Estimates, from a fitted model

Columns: ML-estimated highest optical phonon frequency [cm⁻¹]; ML-estimated coefficient of linear thermal expansion [10⁻⁶/K]; ML-estimated Debye temperature [kelvin]; ML-estimated bulk modulus [GPa]; ML-estimated enthalpy of formation [eV atom⁻¹]
Ga<sub>7</sub>Sb<sub>3</sub>As<sub>4</sub> = 261 6.4 303 67 -0.31
FeW2FS5 = 526 11.1 257 60 -0.92
Mg<sub>0.6</sub>Sr<sub>0.4</sub>Cl<sub>2</sub> = 320 22.3 248 29.8 -2.46
Y<sub>2</sub>ZnHgS<sub>5</sub> = 382 9.1 256 65 -1.57
Li<sub>2</sub>Co(MoO<sub>4</sub>)<sub>2</sub> = 915 15.6 409 73 -2.04
SrAs<sub>2</sub>O<sub>4</sub> = 808 18.0 285 35.4 -2.03
CsNiOs<sub>2</sub> (P4<sub>2</sub>/mmc) = 334 13.7 164 69 0.22
Ag5Se2Cl = 228 21.4 145 50.1 -0.25